Learned estimates of DFT results for known or invented materials:

Compound, Symmetry, System, Functional, Remark, Result
monoclinic NaPt2Ge2 (sodium platinum germanide), C2/c, -, ML-r²SCAN, -, G 28.5 GPa
trigonal CaYNi2P2 (calcium yttrium nickel phosphide), P-3m1, -, ML-GGA-PBEsol, -, predicted band gap 0.00 eV
Nb2O2(Se2O5)(SeO3)2, Pc, -, ML-r²SCAN, -, electron effective mass m* 2.9 m_e
melt-quenched amorphous In0.88Zr0.12OxNy (N/(N+O) = 0.4), -, -, ML-r2SCAN+rVV10, a learned potential made the glass, modulus of elasticity in tension 109 GPa
film of Pd(001) on fluorite-structured ThO2(110), -, -, ML-r2SCAN+rVV10 with HSE06 band edges, -, electron Schottky barrier 3.66 eV
trigonal intermetallic YPt2Zn4, P-3m1, -, ML-r²SCAN, -, G 25.5 GPa
W, -, dilute solid solution of yttrium, ML-r²SCAN, -, solution energy relative to the elemental solute 2.49 eV
orthorhombic La3NTe, Cmcm, "neutral V_N, N-rich", ML-r²SCAN, -, energy of formation 3.63 eV
CsAgMo4S11, I4/mmm, -, ML-HSE, -, high-frequency relative permittivity 5.80
BeHfAs2, I-42d, (001) surface, ML-r²SCAN, -, surface formation energy 0.76 J m-2
Os(10-10)/ML SnSe2 junction, -, -, ML-r2SCAN+rVV10 with HSE06 band edges, this method failed a lab check, electron Schottky barrier 0.39 eV
In0.8125Ga0.1875As/Al0.125Ga0.875As0.5Sb0.5 heterojunction (substrate: ZnS0.25Te0.75(110)), -, -, ML-HSE06+SOC, this method failed a lab check, barrier height for holes going from the first layer to the second layer -0.24 eV
Gd3InSi, I4/mcm, -, ML-r²SCAN, -, G 36.0 GPa
Sn(100)/ML PdSe2 junction, -, -, ML-r2SCAN+rVV10, -, energy per unit area to separate the interface into unrelaxed slabs 0.55 J m-2
rhombohedral Y6C3N10, R-3c, -, ML-r²SCAN, -, predicted band gap 2.59 eV
La3CuGeS7, P63, -, ML-r²SCAN, -, enthalpy of formation -1.81 eV atom⁻¹
monoclinic CoCu3P2 (cobalt copper phosphide), P21, -, ML-r2SCAN+rVV10, -, enthalpy of formation -0.20 eV atom⁻¹
crystalline ZrC on amorphous Al2O3, -, -, ML-r²SCAN, a learned potential made the glass, work per unit area to separate the interface without relaxation 1.63 J m-2
triclinic C12H7BrCl2O3S, P-1, -, ML-HSE, without LO-TO splitting, highest Γ-point phonon frequency 2949 1/cm
Th2Pd4GaPt3, P-4m2, (112) surface, ML-r²SCAN, -, workfunction 4.03 eV
SrCaCr2O8, I-4m2, "(112) surface, from the bulk band edges", ML-HSE, -, ionisation energy 8.43 eV
a-SiO2/a-HfO2 heterostructure with a ternary oxide interlayer of 50 cation% Nb and 50 cation% Sn at a cation sheet density of 3.6×10¹⁴ cm⁻², -, -, ML-r²SCAN, a learned potential made the glass; this method failed a lab check; the HfO2 is largely crystalline, ΔV_T -0.159 V
monoclinic ordered Sr0.5Ca1.5MoIrO8, Cc, -, ML-r²SCAN, -, "directionally averaged lattice thermal conductivity κ_l at 300 K for a monoisotopic composition (Peierls–Boltzmann equation, r2SCAN) 1.24 W m⁻¹ K⁻¹"
trigonal La2O3 (lanthanum oxide), P-3m1, for T = 300 K, ML-r²SCAN, -, monoisotopic lattice thermal conductivity 4.1 W m⁻¹ K⁻¹